Machine-learning estimates, not calculations

Cu3Au(111) on ZnO(10−10) (wurtzite structure) / ML-r2SCAN+rVV10 (remark: this method failed a lab check: a work of adhesion's change between two substrates) / W<sub>sep</sub>: 1.54 J m-2
Bi<sub>2</sub>O<sub>2</sub>Se (112) [I4/mmm]/Ga<sub>2</sub>Te<sub>5</sub> (100) [I4/m] interface / ML-r2SCAN+rVV10 / W<sub>sep</sub>: 0.37 J m-2
P63/mmc Os(0001) on Fd-3m C(110) / ML-r2SCAN+rVV10 (remark: this method failed a lab check: work of separation) / W<sub>sep</sub>: 4.9 J m-2
Mo<sub>2</sub>GaC (10-12) [P6<sub>3</sub>/mmc]/Pt<sub>6</sub>Si<sub>5</sub> (001) [P2<sub>1</sub>/m] interface / ML-r2SCAN+rVV10 / W<sub>sep</sub>: 3.11 J m-2
Ba<sub>2</sub>HfS<sub>4</sub> (001) [I4/mmm]/InF<sub>3</sub> (10-14) [R-3c] interface / ML-r2SCAN+rVV10 / W<sub>sep</sub>: 1.35 J m-2
V<sub>3</sub>Ge (100) [Pm-3n]/BaZrN<sub>2</sub> (001) [P4/nmm] interface / ML-r2SCAN+rVV10 (remark: this method failed a lab check: work of separation) / W<sub>sep</sub>: 1.74 J m-2
P63/mcm Nb5N6(10-10) on Pmmn Cu3Al(001) / ML-r2SCAN+rVV10 / W<sub>sep</sub>: 2.96 J m-2
Ni<sub>2</sub>B (110) [I4/mcm]/CaBr<sub>2</sub> (100) [Pnnm] interface / ML-r2SCAN+rVV10 (remark: this method failed a lab check: work of separation) / W<sub>sep</sub>: 0.84 J m-2
TiAlN<sub>2</sub> (001) [P4/mmm] [rock salt (100)]/CoSi (100) [P2<sub>1</sub>3] interface / ML-r2SCAN+rVV10 / W<sub>sep</sub>: 2.49 J m-2
Pm-3m CoAl(110) on I-42d CuGaS2(101) / ML-r2SCAN+rVV10 (remark: this method failed a lab check: work of separation) / W<sub>sep</sub>: 1.56 J m-2
MoSi<sub>2</sub> (110) [I4/mmm]/NbAu<sub>2</sub> (11-20) [P6/mmm] interface / ML-r2SCAN+rVV10 / W<sub>sep</sub>: 3.6 J m-2
AlInAs<sub>2</sub> (001) [P-4m2] [zincblende (100)]/SnO (001) [P4/nmm] interface / ML-r2SCAN+rVV10 / W<sub>sep</sub>: 0.29 J m-2
Pd<sub>20</sub>Te<sub>7</sub> (01-12) [R-3]/ScGe (010) [Cmcm] interface / ML-r2SCAN+rVV10 / W<sub>sep</sub>: 2.52 J m-2
Ni<sub>2</sub>Ge (100) [Pnma]/Pd (110) [Fm-3m] interface / ML-r2SCAN+rVV10 / W<sub>sep</sub>: 3.92 J m-2
Pnma PdGe(101) on I4/mcm CuAl2(110) / ML-r2SCAN+rVV10 / W<sub>sep</sub>: 2.32 J m-2
ScPt (110) [Pm-3m]/ZnO (11-20) [P6<sub>3</sub>mc] interface / ML-r2SCAN+rVV10 (remark: this method failed a lab check: work of separation) / W<sub>sep</sub>: 3.12 J m-2
MgAu (111) [Pm-3m]/CuPN<sub>2</sub> (100) [I-42d] interface / ML-r2SCAN+rVV10 (remark: this method failed a lab check: work of separation) / W<sub>sep</sub>: 3.25 J m-2
ZnO<sub>2</sub>H<sub>2</sub> (001) [P2<sub>1</sub>2<sub>1</sub>2<sub>1</sub>]/Si<sub>2</sub>CN<sub>4</sub> (100) [Aea2] interface / ML-r2SCAN+rVV10 / W<sub>sep</sub>: 1.53 J m-2
P63/mcm Zr5Al3C(10-10) on Pm-3m ScAl3(110) / ML-r2SCAN+rVV10 / W<sub>sep</sub>: 2.55 J m-2
LaMg<sub>3</sub> (110) [Fm-3m]/YRh<sub>2</sub> (110) [Fd-3m] interface / ML-r2SCAN+rVV10 / W<sub>sep</sub>: 3.13 J m-2
YRh<sub>2</sub> (111) [Fd-3m]/VRh<sub>3</sub> (100) [Pm-3m] interface / ML-r2SCAN+rVV10 / W<sub>sep</sub>: 4.03 J m-2
Y<sub>2</sub>C (10-14) [R-3m]/Cu<sub>2</sub>SnTe<sub>3</sub> (010) [Imm2] interface / ML-r2SCAN+rVV10 / W<sub>sep</sub>: 2 J m-2
Mo (110) [Im-3m]/Gd<sub>2</sub>Sn<sub>2</sub>O<sub>7</sub> (110) [Fd-3m] interface / ML-r2SCAN+rVV10 (remark: this method failed a lab check: work of separation) / W<sub>sep</sub>: 1.5 J m-2
CaZrO<sub>3</sub> (010) [Pnma]/BaTiO<sub>3</sub> (010) [Amm2] interface / ML-r2SCAN+rVV10 / W<sub>sep</sub>: 1.38 J m-2
Ta (110)/CrB-type TaB (111) / ML-r2SCAN+rVV10 (remark: this method has passed no lab check, and failed one on pairs that react) / W<sub>sep</sub>: 5.17 J m-2
Cr (110) [Im-3m]/MgTi<sub>2</sub>O<sub>5</sub> (001) [Cmcm] interface / ML-r2SCAN+rVV10 (remark: this method failed a lab check: work of separation) / W<sub>sep</sub>: 2.64 J m-2
AgMg (110)/orthorhombic perovskite-type SrSnO<sub>3</sub> (001) / ML-r2SCAN+rVV10 (remark: this method failed a lab check: a work of adhesion's change between two substrates) / W<sub>sep</sub>: 2.02 J m-2
K<sub>3</sub>Bi (10-10) [P6<sub>3</sub>/mmc]/GaN (10-10) [P6<sub>3</sub>mc] interface / ML-r2SCAN+rVV10 / W<sub>sep</sub>: 1.02 J m-2
HfN (100) [Fm-3m]/ZnIn<sub>2</sub>Se<sub>4</sub> (001) [I-4] interface / ML-r2SCAN+rVV10 (remark: this method failed a lab check: work of separation) / W<sub>sep</sub>: 1.58 J m-2
ZrIr<sub>3</sub> (111) [Pm-3m]/MoS<sub>2</sub> (0001) [P6<sub>3</sub>/mmc] interface / ML-r2SCAN+rVV10 (remark: this method failed a lab check: work of separation) / W<sub>sep</sub>: 1.86 J m-2
Pm-3m SmRh(100) on P4/mmm MnIr(112) / ML-r2SCAN+rVV10 / W<sub>sep</sub>: 4.21 J m-2
LaMg<sub>3</sub> (110) [Fm-3m]/CdTe (110) [F-43m] interface / ML-r2SCAN+rVV10 (remark: this method failed a lab check: work of separation) / W<sub>sep</sub>: 1.18 J m-2